Surrogate-model predictions

compound & theory & remark & ideal work of separation [J/m2] \\
\hline
ScSe(100) grown on NiSi$_{2}$(111) & ML-predicted r2SCAN+rVV10 & - & 1.66 \\
Ba$_{2}$ZrS$_{4}$(001) grown on HgCdTe$_{2}$(100) [zincblende (110)] & ML-predicted r2SCAN+rVV10 & - & 0.35 \\
ZrB$_{2}$(11$\bar{2}$0) grown on GdTaO$_{4}$(001) & ML-predicted r2SCAN+rVV10 & this method failed a lab check: work of separation & 1.76 \\
R-3 BaSnF6(10-10) on I41/a CaZnF4(001) & ML-predicted r2SCAN+rVV10 & - & 0.8 \\
MgCu$_{2}$(110) grown on GaF$_{3}$(10$\bar{1}$4) & ML-predicted r2SCAN+rVV10 & this method failed a lab check: work of separation & 2.38 \\
La$_{10}$Si$_{8}$O$_{3}$(10$\bar{1}$0) grown on PrHg(111) & ML-predicted r2SCAN+rVV10 & - & 1.74 \\
Cr(110) grown on HfC(100) & ML-predicted r2SCAN+rVV10 & - & 3.18 \\
Ni$_{3}$Sn$_{4}$(20$\bar{1}$) grown on HfB$_{2}$(10$\bar{1}$1) & ML-predicted r2SCAN+rVV10 & - & 2.66 \\
TiW(100) [bcc (100)] grown on ZrCoBi(100) & ML-predicted r2SCAN+rVV10 & this method failed a lab check: work of separation & 3.29 \\
Pbcn V2C(110) on F-43m NiMnSb(110) & ML-predicted r2SCAN+rVV10 & - & 3.62 \\
ZrSi$_{2}$(021) grown on Pt$_{3}$Ge(211) & ML-predicted r2SCAN+rVV10 & - & 3.52 \\
Ta$_{3}$B$_{2}$(111) grown on TbZn(100) & ML-predicted r2SCAN+rVV10 & - & 3.82 \\
SrCO$_{3}$(001) grown on SrBiO$_{3}$(011) & ML-predicted r2SCAN+rVV10 & - & 1.13 \\
Fd-3m YRh2(111) on P4/mmm MnIr(110) & ML-predicted r2SCAN+rVV10 & - & 3.6 \\
ZrSi$_{2}$(010) grown on Co$_{2}$MnAl(100) & ML-predicted r2SCAN+rVV10 & - & 4.14 \\
NiSi(011) grown on Tl(10$\bar{1}$1) & ML-predicted r2SCAN+rVV10 & - & 1.44 \\
In(101) grown on ilmenite-type CaSnO$_{3}$(0001) & ML-predicted r2SCAN+rVV10 & this method failed a lab check: work of separation & 0.63 \\
Zr$_{2}$Se(010) grown on InSe(0001) [P$\bar{6}$m2] & ML-predicted r2SCAN+rVV10 & this method failed a lab check: work of separation & 1.69 \\
Ca(100) grown on Mg(0001) & ML-predicted r2SCAN+rVV10 & - & 1.13 \\
ThRh$_{3}$(110) grown on CuAu(001) & ML-predicted r2SCAN+rVV10 & - & 4.16 \\
NiAl(111) grown on CuAl(001) & ML-predicted r2SCAN+rVV10 & - & 3.44 \\
SrPd$_{2}$(100) grown on ZrMo$_{2}$(100) & ML-predicted r2SCAN+rVV10 & - & 3.97 \\
Pt(111) grown on ZrAl$_{3}$(001) & ML-predicted r2SCAN+rVV10 & - & 5.11 \\
Y$_{2}$C(0001) grown on MgAu(110) & ML-predicted r2SCAN+rVV10 & - & 2.24 \\
ZrRu(100) grown on CaMg$_{2}$N$_{2}$(10$\bar{1}$1) & ML-predicted r2SCAN+rVV10 & this method failed a lab check: work of separation & 2.01 \\
Au(110) grown on ZrTe$_{3}$(001) & ML-predicted r2SCAN+rVV10 & - & 1.28 \\
I4/mcm Co2B(110) on P4/mmm NbIr(100) & ML-predicted r2SCAN+rVV10 & - & 4.96 \\
Cu$_{6}$Sn$_{5}$(110) grown on Th(100) & ML-predicted r2SCAN+rVV10 & - & 2.73 \\
Pmmn Ag3Sn(001) on C2/c Ta2O5(110) & ML-predicted r2SCAN+rVV10 & this method failed a lab check: work of separation & 0.67 \\
R-3c Ni3C(11-23) on P4/mmm PdHg(101) & ML-predicted r2SCAN+rVV10 & - & 2.84 \\
Mo(111) grown on Y$_{3}$TaO$_{7}$(110) & ML-predicted r2SCAN+rVV10 & this method failed a lab check: work of separation & 1.94 \\
SrPd$_{2}$(100) grown on SrTiO$_{3}$(100) & ML-predicted r2SCAN+rVV10 & this method failed a lab check: work of separation & 1.77 \\